Estimates, from a fitted model

For each compound: ML-estimated elastic constant C12 [GPa]; ML-estimated bulk modulus B [gigapascals]; ML-estimated thermal conductivity [W/(cm K)]
Pt<sub>0.15</sub>Fe<sub>0.85</sub> | 140 163 0.413
NaBr<sub>0.6</sub>N<sub>0.4</sub>O<sub>3</sub> | 18 28.4 0.0118
Fm-3m Ge0.7Al0.3Si0.91 | 50 81 0.274
V<sub>6</sub>Hf<sub>3</sub>BaO<sub>22</sub> | 40 50 0.0278
VTe<sub>4</sub> | 20 36.5 0.0331
Ni<sub>2</sub>LiB<sub>2</sub>C | 130 162 0.333
PAuO<sub>4</sub> | 24 26.8 0.072
Li<sub>0.3</sub>Rb<sub>0.7</sub>Br | 7.7 15.5 0.0099
Ho<sub>0.01</sub>Cu<sub>0.99</sub> | 120 137 2.93
LiGd<sub>0.15</sub>Y<sub>0.85</sub>F<sub>4</sub> (I4<sub>1</sub>/a, No. 88) | 55 80 0.0460
Fe<sub>3</sub>TiLaO<sub>8</sub> | 140 169 0.0335
FeCaCl<sub>4</sub> | 20 25.4 0.0143
Ti<sub>2</sub>Se<sub>2.0327</sub>N<sub>0.9133</sub> | 58 55 0.064
O<sub>0.01</sub>Pb<sub>0.99</sub> (Fm-3m, No. 225) | 41 41.9 0.288
Ti<sub>2</sub>Gd<sub>2</sub>Si<sub>3</sub>O<sub>13</sub> | 80 141 0.0294
CoCl | 29 30.2 0.0385
Hg<sub>2</sub>Sm<sub>2</sub>SO<sub>4</sub> | 61 85 0.0158
Fe<sub>0.98</sub>Mg<sub>0.02</sub>CO<sub>3</sub> | 110 118 0.0423
Co<sub>0.971</sub>Ni<sub>0.029</sub> | 160 188 1.16
Ni2MnSi | 160 168 0.275
Rh0.1Fe0.9 | 130 154 0.387
Pt<sub>5</sub>MoP (P4/mmm, No. 123) | 250 254 0.116
EuFe3NiO | 79 110 0.091
CaCuC<sub>2</sub>O<sub>6</sub> (R-3, No. 148) | 69 88 0.0412
InV<sub>3</sub> | 90 136 0.074
Nb<sub>1.7</sub>Cr<sub>1.3</sub> | 140 201 0.355
Li6Ce2In3Sb7 | 26 42.0 0.0167
GeO | 45 39.6 0.064
K<sub>2</sub>SBr<sub>6</sub> (Fm-3m, No. 225) | 13 16.7 0.0072
Ti5O3 | 110 198 0.087
CaKF<sub>3</sub> | 23 50 0.0444
MgBi2 | 25 37.7 0.136